Surrogate-model predictions

ruthenium(10-11) covered by nickel(111) by surrogate r2SCAN+rVV10 => ideal work of separation 5 J/m^2
I4/m Hf5Te4(110) on Pm-3m YMg(100) by surrogate r2SCAN+rVV10 => ideal work of separation 1.6 J/m^2
holmium monosulfide (100) covered by tantalum diboride (0001) by surrogate r2SCAN+rVV10 => ideal work of separation 2.4 J/m^2
lanthanum monoselenide (100) covered by cubic niobium nitride (100) by surrogate r2SCAN+rVV10 => ideal work of separation 1.2 J/m^2
dysprosium(10-10) covered by NdPt2(100) by surrogate r2SCAN+rVV10 => ideal work of separation 3.4 J/m^2
calcium cyanamide (01-12) covered by ScNiBi(110) by surrogate r2SCAN+rVV10 => ideal work of separation 0.7 J/m^2
nickel(001) in contact with Sr-terminated SrVO3(001) by surrogate r2SCAN+rVV10 (remark: this method has passed no lab check, and failed one on pairs that react) => ideal work of separation 1.4 J/m^2
titanium trisulfide (001) covered by gallium fluoride (10-14) by surrogate r2SCAN+rVV10 => ideal work of separation 0.4 J/m^2
copper germanide (001) covered by silver(111) by surrogate r2SCAN+rVV10 => ideal work of separation 2.2 J/m^2
tetragonal barium titanate (110) covered by copper aluminum diselenide (101) by surrogate r2SCAN+rVV10 => ideal work of separation 1.3 J/m^2
sodium(110) covered by tantalum disilicide (10-10) by surrogate r2SCAN+rVV10 => ideal work of separation 1.3 J/m^2
copper(110) covered by Mo2GaC(0001) by surrogate r2SCAN+rVV10 => ideal work of separation 4.1 J/m^2
strontium manganite (111) covered by LaNi2(111) by surrogate r2SCAN+rVV10 (remark: this method failed a lab check: work of separation) => ideal work of separation 3.5 J/m^2
Fm-3m Rh2P(111) on Pnma NiSi(001) by surrogate r2SCAN+rVV10 => ideal work of separation 3 J/m^2
F-43m BeS(110) on Cmcm Sr3Sn2O7(100) by surrogate r2SCAN+rVV10 => ideal work of separation 0.4 J/m^2
LaCu2(0001) covered by osmium(10-10) by surrogate r2SCAN+rVV10 => ideal work of separation 3.9 J/m^2
indium niobate (010) covered by magnesium tantalate (101) by surrogate r2SCAN+rVV10 => ideal work of separation 1.1 J/m^2
InGaP2(100) [zincblende (110)] covered by cesium chloride (110) by surrogate r2SCAN+rVV10 => ideal work of separation 0.4 J/m^2
silver tetrafluoroaurate (101) covered by α-W(110) by surrogate r2SCAN+rVV10 (remark: this method failed a lab check: work of separation) => ideal work of separation 3 J/m^2
P63/mmc Ti2GaN(0001) on P63/mmc Lu(10-11) by surrogate r2SCAN+rVV10 => ideal work of separation 3.3 J/m^2
F-43m AlSb(110) on Cc Cu2SiSe3(010) by surrogate r2SCAN+rVV10 => ideal work of separation 0.7 J/m^2
copper diselenide (001) covered by HfRu(100) by surrogate r2SCAN+rVV10 => ideal work of separation 3.8 J/m^2
molybdenum mononitride (10-10) covered by LiTl(110) by surrogate r2SCAN+rVV10 => ideal work of separation 1.6 J/m^2
KHgF3(100) covered by copper(100) by surrogate r2SCAN+rVV10 (remark: this method failed a lab check: work of separation) => ideal work of separation 2.4 J/m^2